# Values estimated by a neural network for known or invented materials (not calculations)

[ML-r²SCAN+rVV10, against HSE06's band edges] Ag2S3 in Fdd2, No. 43, P dopant on a S site (P_S): deepest defect level measured from the nearest band edge = 0.485 eV
[ML-r²SCAN, against HSE06's band edges] SiO2 in Pm-3m, Nb on Si's site: deepest defect level measured from the nearest band edge = 2.77 eV
[ML-r²SCAN+rVV10, against HSE06's band edges] Te in P3121, No. 152, Pt interstitial (Pt_i): deepest defect level measured from the nearest band edge = 0.191 eV
[ML-r²SCAN+rVV10, against HSE06's band edges] N6Se5 in C2/c, interstitial H: deepest defect level measured from the nearest band edge = 0.77 eV